At the ML-r2SCAN with HSE06 band edges level, a Co_O center in Ni₂Ho₂O₇ (Fd3̄m) (remark: further charges may be stable; 4f levels left out) shows a transition level above valence band (0/-1) of 1.73 eV.

According to ML-r2SCAN with HSE06 band edges, a Ga_Ge center in Bi₂GeO₅ (Cmc2₁) (remark: further charges may be stable) has a transition level above valence band (0/-1) of 0.61 eV.

At the ML-r2SCAN+rVV10 with HSE06 band edges level, S vacancy in BaNiScS3 (P-1) (remark: further charges may be stable) shows a transition level above valence band (0/-1) of 1.22 eV.

According to ML-r2SCAN+rVV10 with HSE06 band edges, Zn on Y's site in YPdScSe3 (Cmcm) (remark: further charges may be stable) has a transition level above valence band (0/-1) of 0.00 eV.

At the ML-r2SCAN with HSE06 band edges level, an Y_As center in Ti₂RhIrAs₂ (Pm) (remark: further charges may be stable) shows a transition level above valence band (0/-1) of 0.39 eV.

According to ML-r2SCAN with HSE06 band edges, interstitial F in MnAu2F8 (P21/c) (remark: further charges may be stable) has a transition level above valence band (0/-1) of 1.70 eV.

According to ML-DD-RSH-CAM, a Ba_Sr center in Sr₇Zr(BO₃)₆ (R3̄) (remark: further charges may be stable) has a transition level above valence band (0/-1) of 6.93 eV.

According to ML-r2SCAN+rVV10 with HSE06 band edges, a V_N center in magnesium diazide (P2₁/c) (remark: further charges may be stable) has a transition level above valence band (0/-1) of 4.55 eV.